A fitted model's guesses for real and hypothetical materials (not first-principles results)

crystal, space group, case, theory, remark, result
Mo2Hf2N, "P4/mmm, no. 123", -, ML-r2SCAN, -, shear modulus 111 GPa
Sn3Fe2Sc3, "Cmcm, no. 63", "V_Fe^{0}, μ_Fe at the Fe-rich limit", ML-r2SCAN, -, defect formation energy 0.3 eV
AlLa3Se6, "Cmc21, no. 36", -, ML-r2SCAN+rVV10, -, energy of formation -2.0 eV per atom
R-3m Bi(0001) on Pmn21 Cu2ZnSiS4(110), -, -, ML-r2SCAN+rVV10 with HSE06 band edges, this method failed a lab check, electron barrier 1.6 eV
Lu2SnSe2O14Te2, "P212121, no. 19", -, ML-r2SCAN+U, -, hole mass 12 m_e
SrSc2P4O14, "P-1, no. 2", -, ML-GW (G0W0@r2SCAN), -, estimated band gap 8.8 eV
PtIrAl2, Fm-3m, -, ML-r2SCAN, -, plasma frequency 6.8 eV
Be2BAsSeS, "P3m1, no. 156", temperature: 300, ML-r2SCAN, -, mean lattice thermal conductivity with one isotope of each element at 300 K by the Boltzmann equation in r2SCAN 126 W/(m K)
Zn3O5C(-112) slab, "P1, no. 1", -, ML-r2SCAN+rVV10, -, ionization potential 6.3 eV
amorphous Si63C13N24 at 3.389 g/cm³, -, -, ML-r2SCAN+rVV10, a learned potential made the glass, formation energy -0.2 eV/atom
interface of SrHfO3 with PbHf0.25Sn0.75O3 on a (001) PbSn0.5Ti0.5O3 substrate, -, -, an ML model of a dielectric-dependent hybrid + SOC, this method failed a lab check, electron barrier from the first layer into the second -1.9 eV
NiTe2(0001) on an AgAlTe2(110) substrate, -, -, ML-r2SCAN+rVV10 with HSE06 band edges, this method failed a lab check, electron barrier 1.3 eV
HfCdSrSe4, "Imma, no. 74", -, ML-r2SCAN, -, electronic permittivity by r2SCAN 7.0
PbTi2Tb(331) slab, "Fm-3m, no. 225", -, ML-r2SCAN, -, work function 3.5 eV
In2K2As2O, "C2/m, no. 12", -, ML-r2SCAN, -, electronic permittivity by r2SCAN 6.8
In2NiMg2(010) slab, "Cm, no. 8", -, ML-r2SCAN, -, work function 4.0 eV
gamma-phase Zn11Ni2, -, "V_Zn^{0}, μ_Zn at the Zn-rich limit", ML-r2SCAN, -, defect formation energy 0.8 eV
H-doped Cu at 500 K, -, -, ML-r2SCAN, -, free energy of segregation to grain boundaries -0.2 eV
Co(0001) on V2O5(001) (shcherbinaite structure), -, -, ML-r2SCAN+rVV10, this method failed a lab check, work of separation 1.3 J/m²
Pd3Sn on β-Ga2O3(-201), -, -, ML-r2SCAN, -, interface energy 1.6 J/m²
Rh4Cu3Si(10-14) slab, "R-3m, no. 166", -, ML-RPBE, -, adsorption energy of O by RPBE 0.4 eV
gold (Au), -, isolated Ag impurity, ML-r2SCAN, -, heat of solution from its element -0.2 eV
Mn10H13O11Sm, P-1, "(10-1) surface, from the bulk band edges", ML-r2SCAN+rVV10, 4f levels left out, ionization potential 4.2 eV
Al4AgBa2Ge3, "P-4m2, no. 115", -, ML-r2SCAN, -, energy of formation -0.4 eV per atom
film of Nb(110) on TaSi2(0001), -, -, ML-r2SCAN+rVV10, this method failed a lab check, work of separation 4.9 J/m²
MgZn3S4, P-43m, -, ML-r2SCAN, -, electronic permittivity by r2SCAN 5.0
Im-3m Ta(100) on F-43m InSb(100), -, -, ML-r2SCAN+rVV10 with HSE06 band edges, this method failed a lab check, electron barrier -0.1 eV
MoK3O5, "P-3m1, no. 164", Ta_Mo, ML-DD-RSH-CAM, further charges may be stable, transition level above valence band (0/-1) 3.9 eV
SnIn3MgP5, "Cm, no. 8", H_i, "an ML model of the study of a defect (r2SCAN+rVV10, against HSE06's band edges)", further charges may be stable, "defect's formation energy in mid-gap, under the growth that favours it 1.3 eV"
"a-ZrO2–crystalline PtRu interface, interfacial oxygen 2 nm⁻²", -, -, ML-r2SCAN, a learned potential made the glass; this method failed a lab check, effective work function 5.2 eV
ordered Mg0.5Zn0.5Te0.75Se0.25, "C2, no. 5", -, ML-r2SCAN+rVV10, -, mean electron mass 0.18 electron masses
Sc2Nb2Ge2MoO15, "P2, no. 3", -, ML-r2SCAN, -, mean lattice thermal conductivity with one isotope of each element at 300 K by the Boltzmann equation in r2SCAN 5 W/(m K)